{"formula": "YbMnAsO6", "sg": "P312", "xc": "ML-r²SCAN", "magnetisation [T]": 0.24}